Estimates, from a fitted model

Columns: ML-estimated band gap [eV]; ML-estimated highest zone-centre phonon frequency [cm⁻¹]; ML-estimated modulus of rigidity [GPa]
BaSnHgSe4, 2.21 250 14.6
YVSe2Ge0.4O7.6, 2.66 910 36.9
Co3AsSe4F, 1.07 370 33.9
Sn2SbS1.6Se0.4I3 (Cmcm, No. 63), 1.54 280 10.6
LaIn2.88Ga0.12S6, 1.42 350 27.3
RbNaNdTaO5, 4.57 790 40.7
RbEuZrO4, 3.70 670 51
PdAl4Se7 (Pc, No. 7), 2.18 410 18.8
Al0.8In0.2CuSe2, 2.15 380 27.0
RbNiI3 (P6_3/mmc, No. 194), 1.48 210 6.9
Al0.77Fe1.23O3 (C2/m, No. 12), 2.04 770 85
Nb0.8Pb0.2S2, 0.64 450 31.7
LiGa0.4In0.6S2, 3.58 410 19.6
Cs2Sn0.05Pb0.95I5Br (Fm-3m, No. 225), 1.55 160 5.5
CsTaS2O7, 4.42 1200 18.2
Ni0.01OPd0.99, 0.89 650 40.0
TiCuO3 (Pnma, No. 62), 2.46 780 53
Ba3Ta1.7P0.3Se9, 1.61 340 14.6
Ca0.03Zn0.97O, 3.28 560 41.5
CdSnSb2, 0.09 190 18.5
P3Te2NO11, 4.27 1300 26.0
Eu2CaSi2S6O, 2.43 670 25.2
InErSe3, 1.69 230 18.4
AgBi(AsSe3)2, 1.02 250 15.1